Estimates for ideal, clean interfaces

Sc5Ge3 (10-10) [P6_3/mcm] deposited on La2GeI2 (0001) [R-3m] | ML-predicted r2SCAN+rVV10 (remark: this method failed a lab check: work of separation) | W_sep 0.75 J/m^2